Estimated by a model fitted to DFT

1. brookite-structured TiO₂(110) covered by Ni(001): estimated r2SCAN+rVV10 (remark: this method failed a lab check: a work of adhesion's change between two substrates) W_sep 1.58 J/m2
2. WN(101̄0) [P6̄m2] covered by Y₅Si₃(0001) [P6₃/mcm]: estimated r2SCAN+rVV10 W_sep 2.1 J/m2
3. RbF(100) [Fm3̄m] covered by Ni₃S₂(101̄1) [R32]: estimated r2SCAN+rVV10 (remark: this method failed a lab check: work of separation) W_sep 0.39 J/m2
4. NaNO₃(0001) [R3̄c] covered by YNi₂(111) [Fd3̄m]: estimated r2SCAN+rVV10 (remark: this method failed a lab check: work of separation) W_sep 4.13 J/m2
5. Ru(101̄1) [P6₃/mmc] covered by Nb₄O₅(201) [P4₂/nmc]: estimated r2SCAN+rVV10 W_sep 3.05 J/m2
6. AlGaN₂(100) [Pmc2₁] [wurtzite (11-20)] covered by Se(101̄0) [P3₁21]: estimated r2SCAN+rVV10 W_sep 0.69 J/m2
7. Pmn21 Cu2HgSiS4(110) on I41/amd TbVO4(110): estimated r2SCAN+rVV10 W_sep 0.52 J/m2
8. CaSO₄(001) [Cmcm] covered by NbTe₄(110) [P4/mcc]: estimated r2SCAN+rVV10 (remark: this method failed a lab check: work of separation) W_sep 0.21 J/m2
9. NiB(110) [Cmcm] covered by Pd₃Sn(111) [Pm3̄m]: estimated r2SCAN+rVV10 W_sep 2.86 J/m2
10. HfO₂(111) [Fm3̄m] covered by LiCl(100) [Fm3̄m]: estimated r2SCAN+rVV10 W_sep 0.36 J/m2
11. NiMnSb(110) [F4̄3m] covered by LaZn(110) [Pm3̄m]: estimated r2SCAN+rVV10 W_sep 2.23 J/m2
12. Sb₂Te(0001) [P3̄m1] covered by NiTe₂(0001) [P3̄m1]: estimated r2SCAN+rVV10 W_sep 0.36 J/m2
13. HgI₂(001) [P4₂/nmc] covered by TiSe₂(0001) [P3̄m1]: estimated r2SCAN+rVV10 (remark: this method failed a lab check: work of separation) W_sep 0.23 J/m2
14. Pm-3n Nb3Au(100) on I-4 ZnIn2Se4(100): estimated r2SCAN+rVV10 (remark: this method failed a lab check: work of separation) W_sep 2.3 J/m2
15. MgRh₂O₄(111) [Fd3̄m] covered by Ag₃Sn(100) [Pmmn]: estimated r2SCAN+rVV10 (remark: this method failed a lab check: work of separation) W_sep 1.88 J/m2
16. SrZn₂P₂(0001) [P3̄m1] covered by CaSO₄(100) [Cmcm]: estimated r2SCAN+rVV10 W_sep 0.38 J/m2